Surrogate-model predictions

Within surrogate HSE06, the Si$_\text{N}$–F$_\text{i}$ pair in wurtzite gallium nitride (#186) (remark: shallow levels aren't counted) is found to have a transition level (2+/0) above E$_v$ of 1.33 eV.
The N$_\text{O}$–N$_\text{i}$ pair in m-zirconium dioxide was studied in estimated HSE06 (remark: shallow levels aren't counted), where its transition level (6+/4+) above E$_v$ equals 0.81 eV.
The Al$_\text{Sn}$–C$_\text{O}$ pair in cassiterite (tin dioxide) was studied in estimated HSE06 (remark: shallow levels aren't counted), where its transition level (3+/+) above E$_v$ equals 2.03 eV.
Within ML-estimated HSE06, C on O's site next to interstitial Mn in HfZrO4 (Pc) (an ordered alloy) (remark: shallow levels aren't counted) is found to have a transition level (8+/5+) above E$_v$ of 2.04 eV.
Fe on Al's site next to interstitial Cr in wurtzite AlN (P63mc) was studied in estimated HSE06 (remark: shallow levels aren't counted), where its triple donor level (3+/2+) above E$_v$ equals 0.41 eV.
Within estimated HSE06, the O$_\text{C}$–Sb$_\text{C}$ pair in 4H-silicon carbide (remark: shallow levels aren't counted) is found to have a transition level (3+/+) above E$_v$ of 1.28 eV.
Within surrogate HSE06, Be on Sn's site next to interstitial N in α-SnO (P4/nmm) (remark: shallow levels aren't counted) is found to have a donor level (+/0) above E$_v$ of 0.22 eV.
The N$_\text{O}$–Va$_\text{O}$ pair in monoclinic hafnia (#14) was studied in ML-estimated HSE06 (remark: shallow levels aren't counted), where its transition level (7+/6+) above E$_v$ equals 0.21 eV.
Within surrogate HSE06, the C$_\text{Al}$–Cu$_\text{i}$ pair in α-aluminum oxide (remark: shallow levels aren't counted) is found to have a transition level (4+/3+) above E$_v$ of 0.51 eV.
Within surrogate HSE06, the Hf$_\text{Si}$–S$_\text{O}$ pair in alpha-quartz silica (#154) (remark: shallow levels aren't counted) is found to have a double donor level (2+/+) above E$_v$ of 1.23 eV.
The S$_\text{Sb}$–Cu$_\text{i}$ pair in zinc-blende gallium antimonide was studied in estimated HSE06 (remark: shallow levels aren't counted), where its transition level (2+/0) above E$_v$ equals 0.39 eV.
The As$_\text{O}$–Va$_\text{Y}$ pair in cubic yttria was studied in estimated HSE06 (remark: shallow levels aren't counted), where its double acceptor level (-/2-) above E$_v$ equals 3.19 eV.
The Sc$_\text{In}$–F$_\text{i}$ pair in IGZO (#10) (ordered mixed crystal) was studied in ML-estimated HSE06 (remark: shallow levels aren't counted), where its donor level (+/0) above E$_v$ equals 0.46 eV.
The As$_\text{Cu}$–F$_\text{i}$ pair in cuprite copper(I) oxide was studied in ML-HSE06 (remark: shallow levels aren't counted), where its donor level (+/0) above E$_v$ equals 1.11 eV.
Within ML-estimated HSE06, the S$_\text{O}$–Sn$_\text{Mg}$ pair in magnesium oxide (#225) (remark: shallow levels aren't counted) is found to have a double acceptor level (-/2-) above E$_v$ of 6.46 eV.
Within surrogate HSE06, the Ag$_\text{Zn}$–P$_\text{Zn}$ pair in wurtzite zinc oxide (remark: shallow levels aren't counted) is found to have a transition level (2+/0) above E$_v$ of 2.16 eV.